Machine-learning estimates, not calculations

compound & symmetry & system & theory & remark & result \\
\hline
c-In$_2$O$_3$ & - & germanium-on-indium substitution next to a calcium-on-indium substitution & surrogate hybrid DFT (HSE06) & shallow levels aren't counted & donor level (0/+) above E$_v$ 0.47 eV \\
monoclinic ZrO2 & P21/c & Al on Zr's site next to Ni on Zr's site & ML-estimated hybrid DFT (HSE06) & - & binding energy of the complex for Fermi energy at the conduction band edge (positive means attraction) -0.07 eV \\
ZrSiO4 & I41/amd & As migration by the interstitial mechanism, zircon-type, charge -1 & estimated hybrid DFT (HSE06) & - & migration barrier 0.58 eV \\
InGaZnO$_4$ & P2/m, No. 10 & zirconium-on-gallium substitution next to a hafnium-on-gallium substitution, ordered alloy & estimated hybrid DFT (HSE06) & - & binding energy of the complex for Fermi energy at the conduction band edge (positive means attraction) -0.09 eV \\
InP & - & niobium-on-indium substitution next to a beryllium-on-indium substitution & ML-predicted hybrid DFT (HSE06) & - & binding energy of the complex for Fermi energy at the conduction band edge (positive means attraction) 0.03 eV \\
polar orthorhombic HfO$_2$ & - & migration of the $\mathrm{P_{O}}$–$\mathrm{Va_{O}}$ pair, q = -1 & estimated DFT (r2SCAN) & - & migration barrier 2.82 eV \\
ZnO & - & zirconium-on-zinc substitution next to a lithium-on-zinc substitution & surrogate hybrid DFT (HSE06) & - & binding energy of the complex for ($\mathrm{Li_{Zn}}$-$\mathrm{Zr_{Zn}}$)[+] from $\mathrm{Li_{Zn}}$[−] + $\mathrm{Zr_{Zn}}$[2+] (positive means attraction) 1.11 eV \\
CdTe & - & vanadium interstitial defect next to an oxygen-on-tellurium substitution & ML-predicted hybrid DFT (HSE06) & - & binding energy of the complex for ($\mathrm{O_{Te}}$-$\mathrm{vanadium_{i}}$)[0] from $\mathrm{O_{Te}}$[0] + $\mathrm{vanadium_{i}}$[0] (positive means attraction) 0.37 eV \\